Estimated by a model fitted to DFT

[surrogate HSE06] zinc-blende InP in F-43m, nearest-neighbour pair of Al occupying one In site and the C_In substitutional defect: complex binding energy with E_F at the valence band's top = -0.02 eV
[ML-predicted HSE06] monoclinic HfO2, nearest-neighbor pair of a N_O substitution and B on the Hf site: energy released by the reaction B_Hf(-1) + N_O(+4) → B_Hf–N_O(+3) = 3.96 eV
[estimated HSE06] beta-Ga2O3 in C2/m, Si_O-Ti_Ga complex: fixed-charge binding energy for Si_O(+5) + Ti_Ga(+1) → Si_O–Ti_Ga(+6) = -1.19 eV
[surrogate HSE06] bixbyite Y2O3, As on the Y site next to B in place of one Y atom: reaction energy gain for As_Y(-2) + B_Y(-2) → As_Y–B_Y(-4) = 0.8 eV
[ML-HSE06] bixbyite Sc2O3, single Al atom replacing Sc and interstitial Co side by side (remark: shallow levels aren't counted): transition level below conduction band (+2/+1) = 2.82 eV
[ML-estimated HSE06] CdTe in F-43m, Co interstitial [0], zinc-blende: rate-limiting migration barrier = 0.36 eV
[ML-r2SCAN] hafnon, HfSiO4, 0 state of mobile interstitial S: migration barrier = 0.55 eV
[estimated HSE06] α-quartz SiO2, C_O-C_i complex (remark: shallow levels aren't counted): transition level for 0/-1 relative to the VBM = 5.88 eV
[ML-estimated HSE06] rutile TiO2, arsenic on the oxygen site paired with sodium on the titanium site: energy released by the reaction As_O(-1) + Na_Ti(-3) → As_O–Na_Ti(-4) = -0.18 eV
[ML-predicted HSE06] α-Al2O3, nearest-neighbour pair of S substituting for O and the Ge-on-Al substitution: E_B (neutral) = 0.73 eV
[ML-predicted HSE06] Hf0.5Zr0.5O2 in hafnia's polar orthorhombic form, with Hf and Zr in alternate (001) planes, P_O-Be_i complex (remark: shallow levels aren't counted): E_C − ε(+5/+3) = 3.47 eV
[estimated HSE06] 3C-SiC, nearest-neighbor pair of an extra, interstitial Na atom and Be on the Si site (remark: shallow levels aren't counted): (0/-1) level measured from the valence band maximum = 0.6 eV